Output of a DFT surrogate (not first-principles results).

ML-r2SCAN+rVV10 run on monoclinic Sr8NiAu2 [C2/m] finished: bulk modulus B = 18 GPa
ML-r²SCAN run on triclinic Ca6Sc3Se4O8 [P1] finished: bulk modulus B = 76 GPa
ML-r²SCAN run on Ag4Ni3Pd [Pmm2] finished: bulk modulus B = 132 GPa
ML-r²SCAN run on orthorhombic La2PdGa3 [Pmm2] finished: bulk modulus B = 69 GPa
ML-r²SCAN run on tetragonal WFe2Nb3 [P4/mmm] finished: bulk modulus B = 192 GPa
ML-r²SCAN run on monoclinic Li3Sc(YO3)2 [P21/c] finished: bulk modulus B = 106 GPa
ML-r²SCAN run on orthorhombic Mg2Ir2In [Immm] finished: bulk modulus B = 113 GPa
ML-r²SCAN run on monoclinic Pd3Zn4 [C2/m] finished: bulk modulus B = 138 GPa
ML-r2SCAN+rVV10 run on rhombohedral Al7Te10 [R32] finished: bulk modulus B = 25 GPa
ML-r2SCAN+rVV10 run on La5YAs6 [C2/m] finished: bulk modulus B = 74 GPa
ML-r²SCAN run on tetragonal MgNi6Ga [P4/mmm] finished: bulk modulus B = 176 GPa
ML-r²SCAN run on K2Au4S3 [Pmmn] finished: bulk modulus B = 22 GPa
ML-r²SCAN run on monoclinic BaIn2Sn8 [C2/m] finished: bulk modulus B = 38 GPa
ML-r²SCAN run on monoclinic Er2RhGa [P21/m] finished: bulk modulus B = 86 GPa
ML-r²SCAN run on orthorhombic Ag5In [Cmmm] finished: bulk modulus B = 97 GPa
ML-r²SCAN run on tetragonal La2HfIn9 [P4/mmm] finished: bulk modulus B = 62 GPa